1. TlGaSe2 in C2/c: ML-r²SCAN+rVV10 (remark: without LO-TO splitting) top optical phonon 269 cm⁻¹
2. Sr2YUO6 in P21/c: ML-r²SCAN+U (remark: without LO-TO splitting) top optical phonon 711 cm⁻¹
3. PbAg2SrS4 in I222: ML-r2SCAN (remark: without LO-TO splitting) top optical phonon 317 cm⁻¹
4. Sr2PtHfO6 in P21/c: ML-r2SCAN (remark: without LO-TO splitting) top optical phonon 800 cm⁻¹
5. TiCu₂Ga₂La₂O₁₀ in P2₁/c: ML-r²SCAN+U (remark: without LO-TO splitting) top optical phonon 767 cm⁻¹
6. Sc₇Ge₃RhN₁₂ in Cm: ML-r2SCAN (remark: without LO-TO splitting) top optical phonon 766 cm⁻¹
7. MnCu₃Se₂Te₂ in C2: ML-r2SCAN (remark: without LO-TO splitting) top optical phonon 232 cm⁻¹
8. Ca₃TeO₄Br₂ in Amm2: ML-PBEsol+U (remark: without LO-TO splitting) top optical phonon 681 cm⁻¹
9. scandium disilicide in Pnma: ML-r2SCAN (remark: without LO-TO splitting) top optical phonon 414 cm⁻¹
10. PdTeO₃ in P622: ML-r²SCAN+rVV10 (remark: without LO-TO splitting) top optical phonon 710 cm⁻¹
11. Ga₂Mg₃Na₃P₅O₂₀ in P2₁: ML-r2SCAN (remark: without LO-TO splitting) top optical phonon 1201 cm⁻¹
12. LTON in I2₁2₁2₁: ML-r2SCAN (remark: without LO-TO splitting) top optical phonon 836 cm⁻¹
13. UBa₂CsS₅ in Immm: ML-r²SCAN+rVV10 (remark: without LO-TO splitting) top optical phonon 354 cm⁻¹
14. ZrSi2O6 in Cmmm: ML-r2SCAN (remark: without LO-TO splitting) top optical phonon 1062 cm⁻¹
15. AlPrLi₂O₄ in I4̄2m: ML-r2SCAN (remark: without LO-TO splitting) top optical phonon 730 cm⁻¹
16. Sr2Ca2P2O in I4/mmm: ML-r²SCAN+rVV10 (remark: without LO-TO splitting) top optical phonon 412 cm⁻¹
17. Cu2ZnLaSe4 in P-42m: ML-r2SCAN (remark: without LO-TO splitting) top optical phonon 228 cm⁻¹
18. CdTi₃Ca₂N₆ in P4/mmm: ML-r2SCAN (remark: without LO-TO splitting) top optical phonon 830 cm⁻¹
19. SrYGaS4 in P21/m: ML-r²SCAN+rVV10 (remark: without LO-TO splitting) top optical phonon 397 cm⁻¹
20. Cs₃As₂Cl₉ in Pnma: ML-r²SCAN+rVV10 (remark: without LO-TO splitting) top optical phonon 318 cm⁻¹
21. NbCu₁₆Y₇O₃₂ in C2: ML-r²SCAN+U (remark: without LO-TO splitting) top optical phonon 689 cm⁻¹
22. GaLuGdBO₆ in I4₁/a: ML-HSE06 (remark: without LO-TO splitting) top optical phonon 1006 cm⁻¹
23. ZnTe₂ in Pa3̄: ML-HSEsol (remark: without LO-TO splitting) top optical phonon 187 cm⁻¹
24. Ta₃Po₆Te₁₁Pt₆Se₆ in Cmcm: ML-r²SCAN+rVV10 (remark: without LO-TO splitting) top optical phonon 231 cm⁻¹